1. ordered Cs0.5Li1.5Se(10-11) surface in P-3m1: ML-r²SCAN+rVV10 estimated gap at face 2.68 eV
2. Ca3CdBr8 in R-3m: ML-r²SCAN+rVV10 distance to the next conduction band 1.74 eV